Machine-learning estimates, not calculations

Task: estimate the estimated r2SCAN+rVV10 result for the interface between Zn (0001) and Ni2Si (101) (remark: this method has passed no lab check, and failed one on pairs that react).
Answer: interfacial work of separation 2.4 J/m^2